Rough figures, taken from calculations and perturbed at random

Q: What does approximate hybrid DFT (HSE06) give for Mg on Si's site next to Ti on Si's site in 4H-SiC (P63mc)?
A: The binding energy Eb (isolated defects minus complex) for (Mg(Si)–Ti(Si))′′ formed from Mg(Si)′′ + Ti(Si)^{×} is -0.01 eV.

Q: What does approximate hybrid DFT (HSE06) give for C on O's site next to Fe on Ga's site in beta-Ga2O3 (C2/m)?
A: The (+3/+1) level relative to the valence band maximum is 2.25 eV.

Q: What does approximate DFT (r2SCAN) give for diffusion of interstitial K in InP (q = +1)?
A: The migration barrier for 3D percolation is 1.24 eV.

Task: estimate the approximate DFT (r2SCAN) result for vacancy-mediated In diffusion on the Ti sublattice in hcp Ti.
Answer: migration barrier in the (0 0 1) plane 0.82 eV

Q: What does approximate hybrid DFT (HSE06) give for Sc at the Ga position adjacent to a N monovacancy in GaN?
A: The (0/-1) level relative to the valence band maximum is 3.25 eV.

Q: What does approximate hybrid DFT (HSE06) give for Cl on O's site next to F on O's site in alpha-Al2O3 (R-3c)?
A: The (0/-2) level relative to the valence band maximum is 7.1 eV.

Q: What does approximate hybrid DFT (HSE06) give for C on Si's site next to Sn on Si's site in diamond cubic Si (Fd-3m)?
A: The binding energy Eb (isolated defects minus complex) for neutral pair from neutral constituents is 0.28 eV.

Q: What does approximate hybrid DFT (HSE06) give for Al at the In position adjacent to Si at the In position in c-In2O3 (remark: the host may rearrange around Al_In–Si_In(+3))?
A: The binding energy Eb (isolated defects minus complex) for Fermi level at the host's own trapped hole's level is 0.91 eV.

Task: estimate the approximate hybrid DFT (HSE06) result for F on O's site next to Sr on Hf's site in HfZrO4 (Pc) (an ordered alloy) (remark: the host may rearrange around F_O–Sr_Hf(+2); the host may rearrange around F_O–Sr_Hf(+1)).
Answer: (+2/+1) level relative to the valence band maximum 0.52 eV

Q: What does approximate hybrid DFT (HSE06) give for Ge at the Zr position adjacent to Ti at the Zr position in monoclinic ZrO2?
A: The binding energy Eb (isolated defects minus complex) for (Ge(Zr)–Ti(Zr))^{×} formed from Ge(Zr)^{×} + Ti(Zr)^{×} is 0.03 eV.

Task: estimate the approximate hybrid DFT (HSE06) result for Si at the La position adjacent to interstitial O in hexagonal La2O3 (#164).
Answer: (+3/+2) level relative to the valence band maximum 0.16 eV

Q: What does approximate hybrid DFT (HSE06) give for Zr at the Si position adjacent to the Li interstitial in quartz (SiO2) (#154) (remark: the host may rearrange around Zr_Si–Li_i(-1); the host may rearrange around Li_i(-1))?
A: The binding energy Eb (isolated defects minus complex) for (Zr(Si)–Li(i))′ formed from Zr(Si)^{×} + Li(i)′ is 1.19 eV.